Machine-learning estimates, not calculations

Fd-3m LiGa(111) on Fm-3m ScB12(100)
functional: ML-predicted r²SCAN+rVV10
ideal work of separation: 2.19 J m-2